Crystal, Symmetry, System, Method, Remark, Result
orthorhombic CeScGa2Au4, Pmn2_1, -, ML-r2SCAN, -, B_0 101 GPa
1L-phosphorene supported on 1T-TaSe2, -, -, ML-r²SCAN+rVV10, -, unrelaxed W_sep 0.3 J/m^2
tetragonal Sr8SnGe2Te4S2, P4_2/m, -, ML-r²SCAN and r²SCAN+rVV10, -, static dielectric constant ε_0 16
cubic K2NaIrH6, Fm-3m, -, ML-HSE06, -, clamped-ion dielectric permittivity ε(∞) 3.0
tetragonal Cu2MnInSe4, I-42m, -, ML-r2SCAN, -, plasma energy ħω_p 2.4 eV
orthorhombic Hf7Al10In6Fe2Ag9, Imm2, -, ML-r2SCAN, -, G 56 GPa
tetragonal Ti3Cu6Re2Pt, I-4, -, ML-r2SCAN, -, plasma energy ħω_p 2.4 eV
tetragonal Al2AsP, P-4m2, C at the As position (C_As), ML-r²SCAN+rVV10 with HSE06 band edges, further charges may be stable, transition level ε(0/−) measured from the VBM 0.0 eV
FeVSiO5, C2/c, "V migration by the vacancy mechanism, charge: 2, path: the easiest", ML-HSE06 on a learned potential's paths, -, migration barrier E_m 1.9 eV
rhombohedral MoTe2 (molybdenum ditelluride), R3m, "neutral Mo-site vacancy (V_Mo), molybdenum-rich environment", ML-r²SCAN+rVV10, -, defect formation energy 4.1 eV
Ru3Al gate electrode on a-Al2O3, -, -, ML-r2SCAN, a learned potential made the glass; this method failed a lab check, WF_eff 4.4 eV
ScTiCN, P4/mmm, (102) surface, ML-PBEsol, -, E_vac − E_F 3.8 eV